# Neural-network predictions for real and hypothetical materials (not calculations)

Formula  Space group  Case  Method  Remark  Result
BaEr2CoO5  Immm  -  ML-r2SCAN+U  -  mean electron effective mass 0.9 electron masses
Zr₂N₂O  P6₃/mmc, hexagonal  at 300 K  ML-r²SCAN  -  isotopically pure lattice thermal conductivity 15 W/(m K)
melt-quenched amorphous Y₂₁Si₁₄.₆Mg₁.₉O₆₂.₅  -  -  ML-HSE06  a learned potential made the glass  predicted gap with tail states 5.5 eV
SiO₂(101) (P4₃2₁2) on cubic Sc₂O₃(110)  -  -  ML-r2SCAN+rVV10  this method failed a lab check  work of separation 2.4 J/m²
C₄H₅N₃O₅  Cmc2₁, orthorhombic  O self-interstitial (Oᵢ)  ML-r2SCAN with HSE06 band edges  further charges may be stable  transition level above valence band (+1/0) 1.0 eV
Ba₆Ca₄V₆S₂₅  P-3, trigonal  -  ML-r²SCAN  -  formation energy -1.7 eV per atom
interface between InTi and a-Al₂O₃  -  -  ML-r²SCAN  a learned potential made the glass  unrelaxed work of separation 1.0 J/m²
crystalline Mo3Ca on amorphous ZrO2 with 4.5 O/nm² between them  -  -  ML-r²SCAN  a learned potential made the glass; this method failed a lab check  effective work function 3.5 eV
InAsSb (Sb fraction 0.0625)/Al₀.₆₂₅Ga₀.₃₇₅As₀.₀₆₂₅Sb₀.₉₃₇₅ heterostructure on InP₀.₅₆₂₅Sb₀.₄₃₇₅(001)  -  -  ML-HSE06 + SOC  this method failed a lab check  electron barrier from the first layer into the second 1.4 eV
amorphous Ge42As27Te31  -  -  ML-r2SCAN with HSE06's shift  a learned potential made the glass; this method failed a lab check  predicted Tauc gap 0.4 eV
Cu₁₆Cd₈Si₇CSe₂₄Te₈  Cm, monoclinic  -  ML-r2SCANh  -  predicted band gap 1.2 eV
Rb₄NaNp₃O₁₂  I4/mmm, tetragonal  -  ML-r2SCAN+U  -  formation energy -2.7 eV per atom
Au3Zn on ZnO(0001)  -  -  ML-r2SCAN with HSE06 band edges  this method failed a lab check  electron barrier -0.1 eV
Pb(111)/1L MoSSe (S side down)  -  -  ML-r2SCAN+rVV10  -  unrelaxed work of separation 0.5 J/m²
perovskite CaSnO₃(010)/fluorite CaF₂(110)  -  -  ML-r2SCAN+rVV10 with HSE06 band edges  -  valence offset (film less substrate) 2.6 eV
YAlO3/LaAlO3 on SrTiO3(001)  -  -  an ML model of a dielectric-dependent hybrid + SOC  this method failed a lab check  electron barrier from the first layer into the second -1.4 eV
dichlorobis(hydrazine)manganese(II)  C2/m, monoclinic  -  ML-r2SCAN+rVV10 and HSE06  -  electronic permittivity 2.8
Se solute in Ir at 500 K  -  -  ML-r²SCAN  -  free energy of segregation to grain boundaries -1.4 eV
cubic InP(110)/tetragonal Si₃Ge(112) [diamond structure (110)]  -  -  ML-r2SCAN+rVV10 with HSE06 band edges  -  valence offset (film less substrate) -0.7 eV
LiAg₂VS₄  I-42m, tetragonal  Li-site vacancy (v(Li))  ML-r2SCAN with HSE06 band edges  further charges may be stable  transition level above valence band (0/-1) 0.1 eV
Zr₂Sc₈Mo₂PdRu₃  I4/mmm, tetragonal  -  ML-r²SCAN  -  shear modulus 43 GPa
AuScSnS3  Pnma  Ti on Sc's site  ML-HSE06  further charges may be stable  transition level above valence band (+1/0) 0.4 eV
Mn₅Al  P2/m, monoclinic  (10-1)-oriented surface  ML-r²SCAN  -  surface energy 1.7 J/m²
Tl₂GaWSe₅  Pna2₁, orthorhombic  -  ML-r²SCAN  -  hole mass 1.8 m_e